Surrogate-model predictions for possibly hypothetical materials (not calculations).

crystal, theory, remark, result
a-Zr0.7Sc0.3O1.85 on a 4H-SiC substrate, ML-r2SCAN with hybrid band edges, a learned potential made the glass; this method failed a lab check, band offset CBM(Zr0.7Sc0.3O1.85) − CBM(4H-SiC) 0.37 eV
a-Ga0.7N0.3O1.5 on a GaN substrate, ML-r2SCAN with hybrid band edges, a learned potential made the glass; this method failed a lab check, band offset CBM(Ga0.7N0.3O1.5) − CBM(GaN) 1.01 eV